# ML estimates for known or invented materials (not calculations)

We ran ML-r²SCAN on Ni2Ti4As3 (I-4m2) and found that its T_D is 454 K.

We ran ML-r²SCAN on NiPtCrO6 (P-31c) and found that its bulk modulus −V(∂P/∂V) is 156 GPa.